| Crystal | Symmetry | System | Functional | Remark | Result |
|---|---|---|---|---|---|
| crystalline NbYN<sub>2</sub> on an a-Al<sub>2</sub>O<sub>3</sub> substrate, with 2 O/nm² at the interface | - | - | ML-r2SCAN | a learned potential made the glass; this method failed a lab check | effective work function 4.08 eV |
| NiZr<sub>2</sub>Sb<sub>2</sub> | P6<sub>3</sub>/mmc | single Zr ↔ Ni site swap, charge: 0 | ML-r2SCAN | - | energy to exchange two nearby atoms 3.64 eV |
| K6Si2O7 | P21/c | - | ML-HSE06 | - | estimated band gap 5.15 eV |
| CrScO<sub>3</sub> | P6<sub>3</sub>/m | - | ML-SCAN | - | formation energy -3.03 eV per atom |